Properties predicted by machine learning:

formula & method & remark & valence band discontinuity ΔE$_{v}$ (positive if higher in the first layer) [eV] \\
\hline
GaAs$_{0.25}$Sb$_{0.75}$–In$_{0.75}$Al$_{0.25}$As heterointerface grown on GaSb(001) & ML-HSE06 with spin–orbit coupling & this method failed a lab check & 0.58 \\
In0.5Ga0.5As/Si0.875Ge0.125 on Si0.625Ge0.375(110) & ML-HSE06 with spin–orbit coupling & this method failed a lab check & 0.51 \\
Si0.0625Ge0.9375/MgS0.8125Se0.125Te0.0625 on GaAs(110) & ML-HSE06 with spin–orbit coupling & this method failed a lab check & 2.37 \\
In0.125Ga0.875P/AlP on GaAs(001) & ML-HSE06 with spin–orbit coupling & this method failed a lab check & 0.57 \\
Al$_{0.0625}$Ga$_{0.9375}$As–In$_{0.25}$Al$_{0.75}$As$_{0.5}$P$_{0.5}$ heterointerface grown on GaAs(001) & ML-HSE06 with spin–orbit coupling & this method failed a lab check & 0.58 \\
In$_{0.25}$Ga$_{0.75}$As–In$_{0.1875}$Al$_{0.1875}$Ga$_{0.625}$As heterointerface grown on AlAs$_{0.25}$P$_{0.75}$(001) & ML-HSE06 with spin–orbit coupling & this method failed a lab check & 0.14 \\
GaP0.375Sb0.625/InP on InP0.3125Sb0.6875(001) & ML-HSE06 with spin–orbit coupling & this method failed a lab check & 0.63 \\
AlAs$_{0.875}$P$_{0.125}$–GaAs$_{0.5}$Sb$_{0.5}$ heterointerface grown on GaAs(110) & ML-HSE06 with spin–orbit coupling & this method failed a lab check & -1.33 \\
Zn$_{0.3125}$Cd$_{0.125}$Mg$_{0.5625}$S$_{0.4375}$Se$_{0.5625}$–In$_{0.4375}$Al$_{0.4375}$Ga$_{0.125}$As$_{0.3125}$P$_{0.6875}$ heterointerface grown on Si$_{0.03}$Ge$_{0.97}$(001) & ML-HSE06 with spin–orbit coupling & this method failed a lab check & -1.12 \\
Al$_{0.5625}$Ga$_{0.4375}$As$_{0.625}$P$_{0.0625}$Sb$_{0.3125}$–Hg$_{0.125}$Mg$_{0.875}$S$_{0.125}$Se$_{0.875}$ heterointerface grown on Hg$_{0.4375}$Cd$_{0.5625}$S(110) & ML-HSE06 with spin–orbit coupling & this method failed a lab check & 1.72 \\
InP–Cd$_{0.4375}$Mg$_{0.5625}$Se$_{0.75}$Te$_{0.25}$ heterointerface grown on GaSb(110) & ML-HSE06 with spin–orbit coupling & this method failed a lab check & 0.61 \\
Al$_{0.5}$Ga$_{0.5}$N–In$_{0.1875}$Al$_{0.8125}$N heterointerface grown on Al$_{0.1875}$Ga$_{0.8125}$N(10$\bar{1}$0) & ML-HSE06 with spin–orbit coupling & this method failed a lab check & -0.01 \\
Ge/Si0.84375Ge0.15625 on Zn0.8125Cd0.1875Se0.5625Te0.4375(001) & ML-HSE06 with spin–orbit coupling & this method failed a lab check & 0.43 \\
In$_{0.625}$Ga$_{0.375}$P$_{0.625}$Sb$_{0.375}$–AlAs$_{0.6875}$Sb$_{0.3125}$ heterointerface grown on GaAs$_{0.125}$Sb$_{0.875}$(001) & ML-HSE06 with spin–orbit coupling & this method failed a lab check & 0.24 \\
InP/Si0.875Ge0.125 on InP(001) & ML-HSE06 with spin–orbit coupling & this method failed a lab check & -0.51 \\
Al$_{0.8125}$Ga$_{0.1875}$P–Al$_{0.25}$Ga$_{0.75}$As$_{0.25}$P$_{0.75}$ heterointerface grown on GaAs(001) & ML-HSE06 with spin–orbit coupling & this method failed a lab check & -0.43 \\
In0.0625Ga0.9375As/GaAs on AlAs0.6875P0.3125(001) & ML-HSE06 with spin–orbit coupling & this method failed a lab check & 0.04 \\
Si$_{0.0625}$Ge$_{0.9375}$–Si$_{0.9375}$Sn$_{0.0625}$ heterointerface grown on Si$_{0.5}$Ge$_{0.5}$(001) & ML-HSE06 with spin–orbit coupling & this method failed a lab check & 0.65 \\
In$_{0.3125}$Ga$_{0.6875}$As$_{0.75}$Sb$_{0.25}$–In$_{0.25}$Ga$_{0.75}$As heterointerface grown on InP(110) & ML-HSE06 with spin–orbit coupling & this method failed a lab check & 0.20 \\
AlAs/In0.1875Al0.6875Ga0.125P on GaAs(110) & ML-HSE06 with spin–orbit coupling & this method failed a lab check & 0.24 \\
In$_{0.75}$Ga$_{0.25}$As–GaAs heterointerface grown on InP(001) & ML-HSE06 with spin–orbit coupling & this method failed a lab check & -0.09 \\
In$_{0.1875}$Ga$_{0.8125}$As$_{0.4375}$Sb$_{0.5625}$–Hg$_{0.3125}$Mg$_{0.6875}$Se heterointerface grown on GaSb(001) & ML-HSE06 with spin–orbit coupling & this method failed a lab check & 1.43 \\
Hg$_{0.9375}$Mg$_{0.0625}$S$_{0.875}$Te$_{0.125}$–Zn$_{0.1875}$Cd$_{0.8125}$S$_{0.375}$Se$_{0.625}$ heterointerface grown on ZnS$_{0.125}$Te$_{0.875}$(001) & ML-HSE06 with spin–orbit coupling & this method failed a lab check & 0.39 \\
In$_{0.375}$Ga$_{0.625}$P$_{0.3125}$Sb$_{0.6875}$–MgSe$_{0.9375}$Te$_{0.0625}$ heterointerface grown on InAs(110) & ML-HSE06 with spin–orbit coupling & this method failed a lab check & 1.99 \\
In$_{0.75}$Al$_{0.25}$As–In$_{0.625}$Ga$_{0.375}$P heterointerface grown on GaSb(110) & ML-HSE06 with spin–orbit coupling & this method failed a lab check & 0.05 \\
Ge–In$_{0.125}$Al$_{0.5625}$Ga$_{0.3125}$As$_{0.625}$P$_{0.375}$ heterointerface grown on AlSb(110) & ML-HSE06 with spin–orbit coupling & this method failed a lab check & 0.79 \\
CdS$_{0.8125}$Se$_{0.1875}$–Al$_{0.5625}$Ga$_{0.4375}$As$_{0.375}$Sb$_{0.625}$ heterointerface grown on InP(001) & ML-HSE06 with spin–orbit coupling & this method failed a lab check & -1.59 \\
In$_{0.125}$Ga$_{0.875}$P–GaP heterointerface grown on GaAs(110) & ML-HSE06 with spin–orbit coupling & this method failed a lab check & -0.03 \\
AlAs–Al$_{0.8125}$Ga$_{0.1875}$As$_{0.1875}$P$_{0.8125}$ heterointerface grown on GaP$_{0.75}$Sb$_{0.25}$(001) & ML-HSE06 with spin–orbit coupling & this method failed a lab check & 0.26 \\
Al0.125Ga0.875As0.5625Sb0.4375/InP on AlP0.9375Sb0.0625(001) & ML-HSE06 with spin–orbit coupling & this method failed a lab check & 0.86 \\
GaAs$_{0.875}$P$_{0.125}$–Al$_{0.5}$Ga$_{0.5}$P$_{0.625}$Sb$_{0.375}$ heterointerface grown on GaAs$_{0.375}$P$_{0.625}$(110) & ML-HSE06 with spin–orbit coupling & this method failed a lab check & -0.19 \\
In0.5Ga0.5As/In0.5625Al0.4375As0.5P0.5 on GaAs(001) & ML-HSE06 with spin–orbit coupling & this method failed a lab check & 0.51 \\